Surrogate-model predictions for possibly hypothetical materials (not calculations):

When Nb2Zn5Si (Pbam) is calculated with ML-r2SCAN, the Drude plasma energy ħΩ_p is 4.21 eV. When Tl2Ti4O9 (C2/m) is calculated with ML-r2SCAN, the static k value is 36.4. We ran ML-r²SCAN+rVV10 on V4NTe5 (C2/m) and found that its bulk elastic modulus is 41.5 GPa. When TlRhF4 (C2/c) is calculated with ML-r2SCAN, the estimated bandgap energy is 1.25 eV. We ran ML-r²SCAN+rVV10 with HSE06 band edges on the hexagonal ZnO(11-20)/monoclinic PbTi3O7(100) heterointerface and found that its valence band discontinuity ΔEv (positive if higher in the film) is -0.27 eV. We ran ML-r2SCAN on HRhO2 (R-3m) (300 K) and found that its phonon thermal conductivity of the isotopically pure crystal is 96 W/m·K. We ran ML-r²SCAN+rVV10 with HSE06 band edges on a S substitutional on As (S_As) in Ca2MgAs2 (Cmc2_1) (remark: further charges may be stable) and found that its trap level Et − Ev (0/−) is 1.98 eV. We ran ML-r²SCAN+rVV10 on amorphous Al61B34Mg5 oxide (remark: a learned potential made the glass) and found that its mass density ρm is 2.76 g/cm³. When SmBiAl2Mo2O12 (P-3) is calculated with ML-r²SCAN+U, the bulk elastic modulus is 163 GPa. When Mg5Rh6P (Immm) is calculated with ML-r2SCAN, the heat of formation is -0.64 eV atom⁻¹. We ran ML-r2SCAN on RbNaSc2Ga2O7 (C2/m) and found that its me* is 0.49 mₑ. We ran ML-PBEsol on BaPt2P3 (P4_2/mnm) and found that its shear modulus of elasticity is 42.0 GPa.